Calculated results with some random noise added

Task: estimate the approximate HSE result for a defect pair of H in an interstitial position and O-site N (H$_{i}$–N$_{O}$) in monoclinic HfO$_2$ (P2$_1$/c, monoclinic).
Answer: (0/2-) transition level above the valence band 5.05 eV

Task: estimate the approximate HSE result for a defect pair of a C-on-Si antisite defect and Si-site B (CSi–BSi) in 3C-SiC.
Answer: (0/-) acceptor level above the valence band 1.33 eV